Rough figures, taken from calculations and perturbed at random

According to approximate HSE06, Ga on Ge's site next to N on Ge's site in diamond-cubic Ge [Fd-3m] has an Eb for neutral pair from neutral constituents (energy cost of separating the pair) of 1.45 eV.

According to approximate HSE06, the H interstitial neighboring a N-for-As substitution in cubic gallium(III) arsenide (remark: the host may rearrange around N_As–H_i(-1)) has an Eb for Fermi level at the conduction band minimum (energy cost of separating the pair) of 1.11 eV.

According to approximate HSE06, Se on Si's site next to Zn on Si's site in diamond cubic Si [Fd-3m] has an Eb for neutral pair from neutral constituents (energy cost of separating the pair) of 2.67 eV.

According to approximate HSE06, a Si-for-Zn substitution neighboring a Cu-for-Zn substitution in wurtzite zinc(II) oxide has an Eb for Fermi level at the valence band maximum (energy cost of separating the pair) of -0.26 eV.

According to approximate HSE06, a Li-for-Ga substitution neighboring an As-for-N substitution in wurtzite gallium(III) nitride [P6_3mc] (remark: As_N–Li_Ga can rearrange into a lower defect) has an Eb for (As_N-Li_Ga)^0 formed from As_N^0 + Li_Ga^0 (energy cost of separating the pair) of 2.52 eV.

At the approximate HSE06 level, a native O interstitial neighboring an As-for-Si substitution in alpha-quartz silicon dioxide [P3_221] shows an Eb for neutral pair from neutral constituents (energy cost of separating the pair) of 2.19 eV.

According to approximate HSE06, the H interstitial neighboring an Al-for-Si substitution in 4H-silicon carbide has an Eb for Fermi level at the valence band maximum (energy cost of separating the pair) of 1.02 eV.

At the approximate HSE06 level, a Ca-for-Al substitution neighboring a Be-for-Al substitution in wurtzite aluminum nitride shows an Eb for (Be_Al-Ca_Al)^2- formed from Be_Al^- + Ca_Al^- (energy cost of separating the pair) of -0.7 eV.